Estimated by a model fitted to DFT

We ran estimated DFT-r2SCAN on diffusion of oxygen-site selenium via oxygen vacancies in GeO₂ (germanium dioxide) in P4₂/mnm (rutile, doubly positive) and found that its migration barrier is 2.74 eV. When diffusion of interstitial fluorine in TiO₂ (titanium dioxide) in I4₁/amd (anatase, singly positive) is calculated with ML-predicted DFT-r2SCAN, the migration barrier is 1.55 eV. When diffusion of titanium-site potassium via titanium vacancies in TiN (titanium nitride) in Fm3̄m (rock-salt) is calculated with estimated DFT-r2SCAN, the migration barrier is 3.5 eV. We ran surrogate DFT-HSE06 on B migration by the interstitial mechanism in YF3 in Pnma (orthorhombic, charge -1) and found that its migration barrier is 1.15 eV. When F migration by the vacancy mechanism in SiO2 in P3221 (α-quartz, on O's site, paired with a vacancy of O, charge +3) is calculated with ML-predicted DFT-r2SCAN, the migration barrier is 3.31 eV. We ran surrogate DFT-r2SCAN on Al migration by the interstitial mechanism in BN in P63/mmc (hexagonal, charge 0) and found that its migration barrier is 0.37 eV. When diffusion of silicon-site niobium via silicon vacancies in Si (silicon) in Fd3̄m (diamond-cubic, doubly positive) is calculated with surrogate DFT-r2SCAN, the migration barrier is 2.06 eV. We ran estimated DFT-r2SCAN on diffusion of interstitial tungsten in LaAlO₃ (lanthanum aluminate) in R3̄c (rhombohedral, net charge +6) and found that its migration barrier is 3.41 eV. When diffusion of carbon-site calcium via carbon vacancies in SiC (silicon carbide) in F4̄3m (3C, doubly negative) is calculated with ML-DFT-r2SCAN, the migration barrier is 4.81 eV. We ran estimated DFT-r2SCAN on Zn migration by the interstitial mechanism in ZrSiO4 in I41/amd (zircon-type, charge +2) and found that its migration barrier is 0.08 eV. When diffusion of molybdenum-site iodine via molybdenum vacancies in Mo (molybdenum) in Im3̄m (bcc) is calculated with surrogate DFT-r2SCAN, the migration barrier is 1.69 eV. We ran surrogate DFT-r2SCAN on diffusion of nickel-site germanium via nickel vacancies in NiSi (nickel monosilicide) in Pnma (orthorhombic) and found that its migration barrier is 2.3 eV.